These calculated values have been blurred a little, so none is exact.

The predicted pairing energy (La(Hf)^{-} + Ti(Hf)^{0} -> (La(Hf)–Ti(Hf))^{-}, energy released on pairing) for a titanium-on-hafnium substitution adjacent to a lanthanum-on-hafnium substitution (TiHf–LaHf) in zircon-type hafnium(IV) silicate, using approximate PBE0, is 0.13 eV.
Within approximate PBE0, the (3+/5+) CTL above the VBM for a calcium-on-aluminum substitution adjacent to a carbon-on-oxygen substitution (CaAl–CO) in α-aluminum(III) oxide (R-3c, rhombohedral) (remark: C_O–Ca_Al(+5) may not be converged; the host may rearrange around C_O–Ca_Al(+3)) comes to about 2.31 eV.
Approximate DFT-HSE06 puts the pairing energy (neutral pair from neutral constituents, energy released on pairing) for a magnesium divacancy (VMg–VMg) in rock salt magnesium monoxide (remark: v_Mg–v_Mg(0) can rearrange into a lower defect; the host may rearrange around v_Mg–v_Mg(0)) at about 1.09 eV.
The approximate r2SCAN (Ansatz, on VASP's structure, spin orbit: False) result for the Φ_Bn shift of Sn_Si at the a-Ti0.50(Si,Ge)0.50/Si0.5Ge0.5 contact (sample 9, plane 1, site 2, neighbors: 1 Ti, 2 Ge, 2 Si) is 0.3 eV.
Entry for In for Si in plane 2 (site 4, with 4 Si as neighbours) at a contact of amorphous Mo0.33Si0.67 on Si, sample 2: approximate HSE06 (VASP, unrelaxed) Φ_Bn shift = about 0.1 eV.
The E_seg (from bulk Ge) obtained with approximate DFT-HSE06 for antimony replacing germanium or silicon at the interface between the Ge layer and the Si0.25Ge0.75(001) substrate (1.59×10¹⁴ per cm²) (remark: the alloy is an ordered stand-in) is -0.05 eV.
For a germanium-on-indium substitution adjacent to a germanium-on-indium substitution (GeIn–GeIn) in c-diindium trioxide, the lowest energy found at a separation of 5.13 Å relative to the nearest-neighbor pair (charge state +2) at the approximate DFT-r2SCAN level of theory is 0.42 eV.
Property: energy of the highest saddle point for an impurity jump; system: the fluorine–vacancy pair moving on the oxygen sublattice in In2O3 (diindium trioxide) (Ia-3, cubic, bixbyite, 3+ charge state) (remark: The guest and the vacancy have formal charges of one sign, so they may repel, and be kept together only by the definition); approximate DFT-HSE06 value: 0.82 eV.
The approximate DFT-r2SCAN data give the GB segregation energy at the energetically preferred site for Sc in W at 550 K as -0.81 eV.
Estimated metastable (2+/3+) CTL above the VBM for Al on Hf's site next to S on O's site in monoclinic HfO2 (P21/c) (remark: a level of Al_Hf–S_O may be missing) (approximate DFT-r2SCAN): 2.90 eV.
Within the approximate DFT-r2SCAN approximation, the energy of the highest saddle point for an impurity jump for the boron–vacancy pair moving on the carbon sublattice in C (carbon) (Fd-3m, cubic, diamond-cubic, 1- charge state, unpaired electrons: 2) takes the value about 1.98 eV.
Applied to the 2D heterostructure lead iodide/Bi2Te2Se, approximate r2SCAN+rVV10 with HSE06 band edges gives the conduction-band edge of PbI2 above that of Bi2Te2Se as 1.06 eV.
Here the pairing energy (P(Si)^{+} + v(Si)^{3-} -> (P(Si)–v(Si))^{2-}, energy released on pairing) for P on Si's site next to a vacancy of Si in 4H-SiC (P63mc) (remark: P_Si–v_Si can rearrange into a lower defect; v_Si can rearrange into a lower defect) is given by approximate DFT-HSE06 as 1.72 eV.
The table lists the approximate DFT-HSE06 E_rel of an interstitial in bulk Si vs. the main interface site for interstitial bromine at the interface of Si0.75Ge0.25 grown on (001)-oriented silicon (1.69×10¹⁴ per cm²) (remark: the alloy is an ordered stand-in) as about 0.14 eV.
